La3Mg4Si4 (space group Immm)
functional: ML-DFT (r2SCAN)
single-crystal elastic constant C44: 44 GPa